ML estimates for real and hypothetical materials

monoclinic SrY₂O₄ (strontium yttrium oxide) in P2₁/c; ML-r2SCANh; electronic contribution to the dielectric constant 3.66